Estimated by a model fitted to DFT

With estimated HSE06, we obtain for a complex of Lu at a Mg site and substitutional Zr on the Mg sublattice in rock-salt MgO (remark: shallow levels aren't counted) a transition level above valence band (+3/+2) of 4.19 eV.
Calculations on an interstitial Ni atom and substitutional Te on the As site side by side in zinc-blende AlAs with surrogate HSE06 yield an energy gain upon Te_As(+1) + Ni_i(0) → Te_As–Ni_i(+1) of 0.09 eV.
Calculations on a Fe atom occupying a Ga site beside an Ag atom occupying a Ga site in wurtzite GaN (P63mc) with estimated HSE06 yield a pair binding energy (Ag_Ga(+1) + Fe_Ga(0) → Ag_Ga–Fe_Ga(+1)) of 0.32 eV.
Calculations on the +3 state of Lu atom at an interstitial site in AlN (wurtzite) with ML-r2SCAN yield a migration energy of 1.78 eV.
With ML-HSE06, we obtain for the Te_Ge-C_i pair in diamond-cubic Ge a fixed-charge binding energy (q = +1) of 0.93 eV.
Calculations on a nearest-neighbor pair of S replacing an O atom and a Mg atom occupying a Zr site in baddeleyite (ZrO2) with ML-HSE06 yield a pair binding energy for a Fermi level at the conduction band's bottom of 0.72 eV.
With ML-predicted HSE06, we obtain for Ag on Al's site next to As on Al's site in rhombohedral LaAlO3 (R-3c) a binding energy when E_F lies at mid-gap of 0.77 eV.
With surrogate HSE06, we obtain for the first-neighbour pair formed by one Ni atom in an interstitial position and Se on the O sublattice in monoclinic HfO2 (P21/c) a binding energy for E_F pinned at the conduction band's bottom of 0.82 eV.
Calculations on an interstitial Mn atom and one Ge atom in place of a host Si atom on neighbouring sites in diamond cubic Si (Fd-3m) with ML-predicted HSE06 yield a binding energy (positive if they attract) (Ge_Si(0) + Mn_i(0) → Ge_Si–Mn_i(0)) of 0.02 eV.
Calculations on a nearest-neighbor pair of an extra, interstitial C atom and substitutional Ca on the Hf sublattice in HfZrO4 (Pc) (an ordered alloy) with ML-HSE06 yield a pair binding energy for a Fermi level at mid-gap of 2.07 eV.
With ML-predicted HSE06, we obtain for boron at a strontium site paired with tungsten substituting for strontium in tetragonal SrTiO3 (remark: shallow levels aren't counted) a ε(+1/0) − E_V of 3.11 eV.
With ML-estimated r2SCAN, we obtain for interstitial N, q = 0 in zinc-blende BAs an energy barrier for diffusion (excluding formation) of 1.5 eV.
Calculations on the Sc_Si-H_i complex in α-quartz SiO2 with ML-predicted HSE06 (remark: shallow levels aren't counted) yield a thermodynamic charge transition level (+1/0) from the valence band of 0.52 eV.
Calculations on the Hf_Ge-Zn_Ge pair in quartz-type GeO2 with surrogate HSE06 (remark: shallow levels aren't counted) yield a transition level above valence band (-1/-2) of 2.73 eV.
With ML-HSE06, we obtain for the Y-on-Si substitution next to the Sb_Si substitutional defect in β-Si3N4 an energy released by the reaction Sb_Si(-1) + Y_Si(-1) → Sb_Si–Y_Si(-2) of -0.21 eV.
With ML-predicted HSE06, we obtain for the Ga_B substitutional defect with the O_N substitutional defect as its nearest neighbour in bulk hexagonal BN (remark: shallow levels aren't counted) a ε(+1/0) above the valence band maximum of 3.28 eV.